Formula & Symmetry & Functional & E(VB) − E(VB−1) in the spin channel of the valence-band maximum [eV] \\
\hline
FePtInO5 & Pbam & ML-r²SCAN+U & 0.023 \\
Ni(NH3)4(OCN)2 & No. 12 & ML-r²SCAN+rVV10 & 0.385 \\
Mg2VSnO6 & P21/c & ML-r²SCAN+U & 0.004 \\
CuLa2BaO5 & No. 62 & ML-r²SCAN & 0.000 \\
OsCsCl6 & No. 166 & ML-r²SCAN+rVV10 & 0.008 \\
Cu2MgO3 & Pmmn & ML-r²SCAN & 0.005 \\
ZnSrCr4O8 & Cm & ML-r²SCAN+U & 0.037 \\
Ru2Ag4Cs4I3Br13 & No. 7 & ML-r²SCAN+rVV10 & 0.032 \\
PuRa3Ba3O8 & No. 225 & ML-r²SCAN & 0.036 \\
IrZnCuO4 & No. 74 & ML-r²SCAN & 0.026 \\
K2ULi2S6 & C2/m & ML-r²SCAN+rVV10 & 0.176 \\
Se10H10V & P21/c & ML-r²SCAN+rVV10 & 0.007 \\